Cu3 O4 Ta1 (I4̄2m), diffusion of interstitial oxygen, path: the easiest by ML-r2SCAN on a learned potential's paths => Em 0.55 eV
In-doped Al at 500 K by ML-r2SCAN meta-GGA => Gibbs energy of GB segregation -0.51 eV
Ru(101̄1) contact to single-layer PdSe₂ by ML-r2SCAN+rVV10 with HSE06 band edges (remark: this method failed a lab check) => n-type Schottky barrier 1.14 eV
Tl2Co3V2O8(OH)2 (C2/m), at 300 K by ML-r2SCAN+U => isotopically pure lattice thermal conductivity 1.62 W/(m·K)
Fd-3m ZnGa2O4(100) on P21 HfZrO4(001) [ferroelectric hafnia (100)], fit 3 by ML-r2SCAN+rVV10 with HSE06 band edges => ΔEv (ZnGa₂O₄ relative to HfZrO₄) -0.40 eV
a-HfO₂ with a Ta₃Au overlayer by ML-r2SCAN meta-GGA (remark: a learned potential made the glass) => unrelaxed work of separation 2.59 J/m2
Cu5 Ga1 Sn1 (P4/mmm) by ML-r2SCAN meta-GGA => estimated E_gap 0.00 eV
As2 S6 Zn3 (I4̄3m) by ML-r2SCAN meta-GGA => conduction-band effective mass 1.25 mₑ
Cu1 Ga2 Hf2 Mo45 V3 (Fdd2) by ML-r2SCAN meta-GGA => shear modulus μ 114 GPa
Ba4 O10 Zr3 (I4/mmm) by ML-r2SCAN+rVV10 => conduction-band effective mass 0.62 mₑ
amorphous antimony-tellurium-selenium (49 at.% Sb, 37 at.% Te and 14 at.% Se) by ML-r2SCAN+D3 (remark: a learned potential made the glass) => ΔE_form -0.03 eV per atom
Br6 Na2 Te1 (R3̄) by ML-r2SCAN+rVV10 => conduction-band effective mass 1.92 mₑ
La2Sc3In5Te5O30 (P42nm) by ML-r2SCAN+U => ΔEf -2.19 eV per atom
amorphous SiO2/HfO2 with an oxide layer of 75% Ba and 25% Te by ML-r2SCAN meta-GGA (remark: a learned potential made the glass; this method failed a lab check; the HfO2 is largely crystalline) => Vth shift -1.191 V
Cu2Sb (I4/mmm) by ML-r2SCAN meta-GGA (remark: without LO-TO splitting) => top zone-centre optical mode 196 cm^-1
a-Si-Na-O (cation ratio Si:Na = 67:33) by ML-r2SCAN meta-GGA (remark: a learned potential made the glass) => static dielectric constant 5.33
Ge1 Te3 Tl1 (R3̄), (112̄0) surface plane by ML-r2SCAN+rVV10 => ionization potential 5.09 eV
La2 Se4 Zn3 (P6̄2m) by ML-r2SCAN meta-GGA => ΔEf -1.38 eV per atom
amorphous Si59Y30Mg11 oxide by an ML model of a learned potential => volumetric mass density 3.27 g/cm³
cubic CaTe(100)/orthorhombic CaNb₂O₄(100) junction by ML-r2SCAN+rVV10 (remark: this method failed a lab check) => interfacial work of separation 0.77 J/m2
a-Hf₀.₆Zr₀.₄O₂ on top of SiGe by ML-r2SCAN with hybrid band edges (remark: a learned potential made the glass; this method failed a lab check) => electron barrier height 1.78 eV
Au6 Er2 Li3 Lu1 (P1) by ML-r2SCAN meta-GGA => shear modulus μ 23.4 GPa
calcium ethanedioate (P2₁/c), point defect N_{O} by ML-HSE06 hybrid DFT (remark: further charges may be stable) => ε(0/1-) − Ev 2.90 eV
Ca1 Sb1 Si2 (P2₁) by ML-r2SCAN meta-GGA => bulk modulus B 50.4 GPa
a-HfSiO₄ with a Ba₃Au overlayer by ML-r2SCAN meta-GGA (remark: a learned potential made the glass; this method failed a lab check) => effective work function (EWF) 3.63 eV
Ba1 O6 Pt1 Te1 (P312), point defect V_{Pt} by ML-HSE06 hybrid DFT (remark: further charges may be stable) => ε(1+/0) − Ev 0.87 eV
BaPrAuS3 (Cmcm) by ML-r2SCAN and r2SCAN+rVV10 => electronic part of the relative permittivity (εel) 6.56
Al7 F24 Pt1 (C2/m) by ML-r2SCAN meta-GGA => conduction-band effective mass 17.8 mₑ
hafnium metal (P6₃/mmc), dilute solid solution of gallium by ML-r2SCAN meta-GGA => solution energy relative to the elemental solute -0.61 eV
Hg1 K2 Pb1 (Cmcm), T = 300 K by ML-r2SCAN meta-GGA => isotopically pure lattice thermal conductivity 0.51 W/(m·K)
Mg16 Nb1 Ni7 O32 (C2/m), (0 0 1) surface plane by ML-r2SCAN meta-GGA => surface energy γ 1.34 J/m2
Cs1 Er2 Mg2 Rb1 Te6 (P1) by ML-r2SCAN and r2SCAN+rVV10 => static k value 10.7